ML-r2SCAN meta-GGA gives SmCrO3 (samarium chromium oxide) [Pnma, #62] (at 300 K) a κ_lat without phonon-isotope scattering of 9.5 W/m·K.
ML-r2SCAN meta-GGA gives Ac5Ge5P3O25 [P21, #4] (temperature: 300) an average LTC at room temperature excluding isotope scattering, from r2SCAN Boltzmann transport calculations of 1.30 W/m·K.
ML-r2SCAN meta-GGA predicts that YZn3P3 (yttrium zinc phosphide) [P63/mmc, #194] has an average LTC at room temperature excluding isotope scattering, from r2SCAN Boltzmann transport calculations of 4.4 W/m·K.
ML-r2SCAN+rVV10 predicts that arsenopyrite-type RuSbS has an average LTC at room temperature excluding isotope scattering, from r2SCAN Boltzmann transport calculations of 24.8 W/m·K.
ML-r2SCAN meta-GGA gives BiPrO3 [R3c] (temperature: 300) an average LTC at room temperature excluding isotope scattering, from r2SCAN Boltzmann transport calculations of 2.67 W/m·K.
ML-r2SCAN meta-GGA gives CuBi2AgO2Se2 [P-4m2, #115] (at 300 K) a κ_lat without phonon-isotope scattering of 0.83 W/m·K.
ML-r2SCAN+U predicts that La3Sc2AlO9 (lanthanum scandium aluminum oxide) [P21/c, #14] (at 300 K) has a κ_lat without phonon-isotope scattering of 3.15 W/m·K.
ML-r2SCAN meta-GGA predicts that beta-Gd2B4O9 (at 300 K) has a κ_lat without phonon-isotope scattering of 5.2 W/m·K.